orthorhombic Ga4In3Al8Sb15 (Imm2) / ML-r2SCAN+rVV10 and r2SCAN / piezoelectric stress coefficient e33 maximized over crystal orientation: 0.15 C m⁻²